These calculated values have been blurred a little, so none is exact

approximate HSE06 gives hafnium-site tungsten adjacent to oxygen-site carbon in monoclinic hafnium oxide (remark: the host may rearrange around C_O–W_Hf(+8); C_O–W_Hf(+8) may not be converged; the host may rearrange around C_O–W_Hf(+7); C_O–W_Hf(+7) may not be converged; C_O–W_Hf can rearrange into a lower defect) a transition level (8+/7+) above Ev of 0.86 eV.